Machine-learning estimates, not calculations

compound, functional, remark, work per unit area to separate the interface into two free surfaces [J m⁻²]
I4/mmm Gd2BiO2(001)/P6/mmm vanadium diboride (10-12) stack, estimated r2SCAN+rVV10, -, 2.95
Pm-3m LaMg(110)/Pm-3m strontium titanate (110) stack, estimated r2SCAN+rVV10, this method failed a lab check: work of separation, 2.5
I4/mmm TaNi2(001)/I-42d zinc germanium arsenide (110) stack, estimated r2SCAN+rVV10, this method failed a lab check: work of separation, 2.84
P4_132 Nb3Al2C(100)/Fm-3m holmium nitride (100) stack, estimated r2SCAN+rVV10, this method failed a lab check: work of separation, 2.55
Pm-3m iron rhodium (100)/I4_1/amd tin(101) stack, estimated r2SCAN+rVV10, -, 2.82
P-3m1 SrMg2N2(0001)/P6_3/mmc gallium selenide (0001) stack, estimated r2SCAN+rVV10, -, 0.53
Pnma Ru4Si3(001)/R-3m bismuth(01-12) stack, estimated r2SCAN+rVV10, -, 2.04
P6_3/mmc titanium aluminum carbide 312 (0001)/F-43m boron nitride (111)B stack, estimated r2SCAN+rVV10, this method failed a lab check: work of separation, 3.97